Be5N3Pt3Sc9Si3 (space group Pm-3m); ML-r²SCAN; reflectance at 650 nm 45.3 %
Mg3Sn4 (space group R-3m); ML-r²SCAN; reflectance at 650 nm 84.8 %
Ga2Ir2MnMoV2 (space group P-4m2); ML-r²SCAN; reflectance at 650 nm 54.5 %
La4PSb2Se (space group Fmmm); ML-r²SCAN+rVV10; reflectance at 650 nm 32.6 %